Machine-learning estimates, not calculations

When P4132 Nb3Al2C(110) on Pm-3n Mo3Ge(110) is calculated with ML-r²SCAN+rVV10, the work per unit area to separate the interface into two free surfaces is 5.1 J/m^2.
We ran ML-r²SCAN+rVV10 on Ba2Nb5O9(001) [P4/mmm] on a TbHg(100) [Pm-3m] substrate and found that its work per unit area to separate the interface into two free surfaces is 2.2 J/m^2.
When Co(110) [Fm-3m] on a Li(100) [Im-3m] substrate is calculated with ML-r²SCAN+rVV10, the work per unit area to separate the interface into two free surfaces is 2.4 J/m^2.
When Fd-3m YPt2(111) on P-6m2 MoP(10-10) is calculated with ML-r²SCAN+rVV10, the work per unit area to separate the interface into two free surfaces is 3 J/m^2.